All values below are estimates from a machine-learned model of what the named method would give, not calculations or measurements. Some random noise has been added.

The ML-predicted r2SCAN prediction for the relaxed work of separation of Au(001) deposited over 7.0e14 H atoms per square centimetre on B-ended aluminium diboride-type NbB2(0001) (remark: not checked against measurements) is 0.95 J/m2.
The predicted binding energy (separated minus paired, all defects neutral) for an extra O atom between lattice sites and Cu at a site normally held by Si on neighbouring sites in Si (Fd-3m), using ML-predicted HSE06, is about 0.6 eV.
Here the interfacial segregation energy for interstitial Hf at the interface of Si(110) with an overlayer of BaGe6 (remark: an idealized interface) is given by ML-predicted r2SCAN as -1.6 eV.
ML-predicted HSE06 predicts the pairwise binding energy for the nearest-neighbour configuration of one vanadium atom in an interstitial position and interstitial H in GaSb (remark: all defects neutral) to be 2.18 eV.
[ML-predicted HSE06] The neutral complex binding energy for litharge-type SnO with the Cr interstitial sitting right next to the N_i defect is about 1.4 eV.
System: a single Mg atom replacing W immediately neighbouring a vacant S site in bulk 2H-WS2 (remark: all defects neutral); functional: ML-predicted HSE06; defect-defect binding energy: 1.22 eV.
For the Ru_i defect trapped by a vacancy with one Bi on neighbouring lattice sites in germanium, the ML-predicted HSE06 neutral-interstitial binding energy is 2.9 eV.
Going by ML-predicted r2SCAN, the best-site segregation energy (interface minus semiconductor interior) for an interface between BaSi6 and Si(001) containing an interstitial Nb atom (remark: an idealized interface) should be -1.0 eV.
Density functional theory with ML-predicted HSE06 puts the defect binding energy (pair and separate parts all uncharged, positive means bound) for Pt occupying one Ge site as a nearest neighbour of N substituting for Si in SiGe, ordered as zinc blende (the real alloy is random) at 1.8 eV.
We consider Ga on the Zr sublattice and Se at a site normally held by O in adjacent positions in the ZrO2 lattice, for which the ML-predicted HSE06 binding energy (neutral pair relative to its separate neutral parts, positive if bound) is about 1.6 eV.
For a single Al atom replacing W immediately neighbouring Pt at a site normally held by W in bulk 2H-WSe2, the pair stabilization energy (energy saved by combining two neutral defects into a neutral complex) expected from ML-predicted HSE06 is 0.9 eV.
Within ML-predicted r2SCAN, the segregation energy (dopant energy at the best interface site minus that inside the semiconductor) for one Be atom in place of a host Si atom at an interface site in the Hf/Si(001) stack (remark: an idealized interface) comes to -2.5 eV.
For reference, the ML-predicted r2SCAN segregation energy per atom (most stable interface position minus a position inside the semiconductor) for an interstitial Hf atom where Bi meets Si(001) (remark: an idealized interface) is -0.89 eV.
